# Learned estimates of DFT results (not first-principles results)

With ML-r2SCAN and r2SCAN+rVV10, we obtain for FrYHgSe3 in Cmcm an optical refractive index of 2.41.